Rough figures, taken from calculations and perturbed at random

According to approximate HSE06, Si on Al's site next to a vacancy of Al in θ-Al2O3 (remark: v_Al(-3) may not be converged) has a binding energy (positive if they attract) (Si_Al(+1) + v_Al(-3) → Si_Al–v_Al(-2)) of 1.19 eV.

At the approximate HSE06 level, the nearest-neighbour pair of an interstitial H atom and Al occupying one Si site in α-quartz SiO2 (remark: Al_Si–H_i(-2) is lower with its parts further apart) shows a fixed-charge binding energy for Al_Si(-1) + H_i(-1) → Al_Si–H_i(-2) of -1.27 eV.

At the approximate HSE06 level, La on Sr's site next to Nb on Ti's site in tetragonal SrTiO3 (remark: sensitive to the host's soft mode; the perfect host can distort, which the reference lacks) shows an energy lowering upon pairing, La_Sr(+1) + Nb_Ti(+1) → La_Sr–Nb_Ti(+2) of 0.11 eV.

At the approximate HSE06 level, a nearest-neighbor pair of a Ta_Hf substitution and N in place of one O atom in polar orthorhombic HfO2 (remark: some electrons of N_O–Ta_Hf(-6) may be the host's own; N_O–Ta_Hf(-6) may not be converged; some electrons of Ta_Hf(-5) may be the host's own; Ta_Hf(-5) may not be converged) shows a complex binding energy for total charge -6 of -0.9 eV.

According to approximate HSE06, B on Ga's site next to Si on Ga's site in hexagonal GaN has a binding energy (positive if they attract) (Fermi level at the conduction band's bottom) of 0.27 eV.

According to approximate HSE06, the first-neighbour pair formed by Zn substituting for Al and the Ti_Al substitutional defect in wurtzite AlN has a binding energy (positive if they attract) (Ti_Al(+1) + Zn_Al(0) → Ti_Al–Zn_Al(+1)) of 0.4 eV.

At the approximate HSE06 level, F on O's site next to P on Si's site in hafnon, HfSiO4 shows a complex binding energy, F_O(+1) + P_Si(+1) → F_O–P_Si(+2) of -0.7 eV.

At the approximate HSE06 level, the nearest-neighbour pair of Nb occupying one Sn site and a vacancy left by a missing Sn atom in tetragonal rutile SnO2 (remark: Nb_Sn–v_Sn(+1) can rearrange into a lower defect; the host may rearrange around Nb_Sn–v_Sn(+1); Nb_Sn–v_Sn can rearrange into a lower defect; v_Sn(0) can rearrange into a lower defect; the host may rearrange around v_Sn(0); v_Sn can rearrange into a lower defect) shows a binding energy (positive if they attract) (Nb_Sn(+1) + v_Sn(0) → Nb_Sn–v_Sn(+1)) of 1.56 eV.

At the approximate HSE06 level, F in place of one O atom paired with a Zr atom occupying a Ga site in β-Ga2O3 shows a pair binding energy for a Fermi level at the host's own trapped hole's level of -0.44 eV.

According to approximate HSE06, substitutional Cl on the O sublattice paired with Hf substituting for Zr in monoclinic ZrO2 has a binding energy of the neutral pair of 0.08 eV.

According to approximate HSE06, the Ga_Hf-Mg_Hf pair in HfZrO4 in Pc (an ordered alloy) (remark: the host may rearrange around Ga_Hf–Mg_Hf(-1); the host may rearrange around Mg_Hf(0)) has a defect-pair binding energy for Ga_Hf(-1) + Mg_Hf(0) → Ga_Hf–Mg_Hf(-1) of 0.8 eV.